Estimated by a model fitted to DFT

We ran ML-predicted HSE06 on an interstitial Cr atom directly beside one K atom in place of a host C atom in diamond and found that its binding energy (positive if they attract) (K_C(-1) + Cr_i(+1) → K_C–Cr_i(0)) is 5.34 eV.
We ran surrogate HSE06 on one C atom in place of a host O atom adjacent to the N-on-O substitution in β-Ga2O3 and found that its binding energy for C_O(+4) + N_O(0) → C_O–N_O(+4) is 1.74 eV.
We ran ML-HSE06 on one Cl atom in an interstitial position directly beside Zn occupying one Ga site in wurtzite GaN (space group P63mc) and found that its binding energy (positive if they attract) (between neutral defects) is 3.15 eV.
When the Al_Ti-Zn_Ti complex in anatase TiO2 is calculated with estimated HSE06 (remark: shallow levels aren't counted), the 0/-1 thermodynamic level (from VBM) is 0.99 eV.
We ran surrogate HSE06 on a single Be interstitial adjacent to a single O interstitial in monoclinic HfO2 and found that its binding energy (positive if they attract) (Fermi level at the conduction band's bottom) is 0.09 eV.
We ran ML-HSE06 on the first-neighbour pair formed by the F_i defect and one Cu atom in an interstitial position in zinc-blende SiC and found that its pair binding energy for a Fermi level at the valence band's top is 0.01 eV.
When the Ge_Si-Zn_Si complex in α-quartz SiO2 is calculated with ML-HSE06 (remark: shallow levels aren't counted), the position of the -1/-2 level above the VBM is 2.82 eV.
When one B atom in place of a host In atom immediately neighbouring the Al-on-In substitution in bixbyite In2O3 is calculated with estimated HSE06, the energy gain upon Al_In(0) + B_In(0) → Al_In–B_In(0) is 0.02 eV.
We ran ML-estimated HSE06 on Zr on Al's site next to interstitial Fe in θ-Al2O3 and found that its E_B (neutral) is 0.79 eV.
We ran ML-predicted HSE06 on titanium on the aluminum site next to an extra, interstitial lithium atom in wurtzite AlN and found that its binding energy (positive if they attract) (Ti_Al(0) + Li_i(+1) → Ti_Al–Li_i(+1)) is 0.29 eV.
When Sb on Zr's site next to Y on Si's site in zircon, ZrSiO4 is calculated with surrogate HSE06 (remark: shallow levels aren't counted), the 0/-2 charge-state transition energy above the VBM is 4.57 eV.
When a nearest-neighbor pair of silicon substituting for aluminum and a P_Al substitution in rhombohedral LaAlO3 is calculated with estimated HSE06 (remark: shallow levels aren't counted), the transition level above valence band (+1/0) is 5.2 eV.
We ran ML-HSE06 on the Ca-on-Zr substitution in the first coordination shell of an extra O atom between lattice sites in monoclinic ZrO2 and found that its neutral-state association energy is 1.4 eV.
When a complex of a W_B substitution and an As vacancy in cubic BAs (space group F-43m) is calculated with estimated HSE06, the binding energy for all-neutral constituents is 3.37 eV.
We ran ML-estimated HSE06 on interstitial Cl next to interstitial H in hexagonal La2O3 (remark: shallow levels aren't counted) and found that its transition level above valence band (+2/0) is 2.37 eV.
When the 1NN complex of the Al-on-Si substitution with the Be_Hf substitutional defect in hafnon, HfSiO4 is calculated with ML-estimated HSE06, the neutral complex dissociation energy is 1.37 eV.
We ran ML-predicted HSE06 on In on Sn's site next to Sr on Sn's site in rutile SnO2 (space group P42/mnm) (remark: shallow levels aren't counted) and found that its -1/-2 thermodynamic level (from VBM) is 1.45 eV.
We ran surrogate HSE06 on the Fe_Ga-Li_i pair in crystalline InGaZnO4, with Ga and Zn ordered in rows and found that its defect-pair binding energy for Fe_Ga(-1) + Li_i(+1) → Fe_Ga–Li_i(0) is 0.63 eV.
When Ru_i in the +4 charge state in zinc-blende GaSb is calculated with ML-predicted r2SCAN, the long-range migration barrier is 1.47 eV.
When a vacancy of O next to interstitial K in wurtzite ZnO is calculated with ML-HSE06 (remark: shallow levels aren't counted), the transition level above valence band (+3/+1) is 1.13 eV.
When Zr at a site normally held by B immediately neighbouring substitutional C on the B site in BN (space group F-43m) is calculated with estimated HSE06, the binding energy when E_F lies at the conduction band's bottom is 1.9 eV.
We ran ML-HSE06 on a nearest-neighbor pair of a K_i interstitial and substitutional titanium on the magnesium sublattice in MgO (space group Fm-3m) (remark: shallow levels aren't counted) and found that its transition level for +2/+1 relative to the VBM is 4.39 eV.
When Ge on Mo's site next to W on Mo's site in molybdenite (MoS2) (space group P63/mmc) is calculated with ML-HSE06 (remark: shallow levels aren't counted), the (0/-1) level measured from the valence band maximum is 0.23 eV.
We ran ML-predicted r2SCAN on interstitial C, q = +4 in BeO (wurtzite) and found that its migration barrier is 2.65 eV.